Neural-network predictions for possibly hypothetical materials.

Crystal, Symmetry, System, Theory, Result
intermetallic BaLa₂Ta, Cmcm, "neutral missing La atom, lanthanum-rich environment", ML-r²SCAN, change of net moment 0.01 μB
Ba2MgZnAs2O9, C222, -, ML-r²SCAN, vibrational free energy (298 K) 31 meV/atom
intermetallic Ag₄AuZn₃, Pmm2, -, ML-r²SCAN, daylight through a 10 nm film 33.6 %
TlLiGeSe₂, I222, -, ML-HSE06, predicted least direct gap with spin-orbit coupling 1.31 eV
Ag4TlF7, P-1, -, ML-r²SCAN, bulk over shear modulus 4.92
copper gallium cobalt sulfide (Cu₂GaCoS₄), I4̄, -, ML-r2SCAN+rVV10, mean phonon frequency 217 cm-1
intermetallic AgAu₂Sn₄, C2/m, -, ML-r²SCAN, reflectance (650 nm) 76.4 %
SrMn6As6, Ibam, -, ML-r2SCAN+rVV10, elastic constant (C33) 97 GPa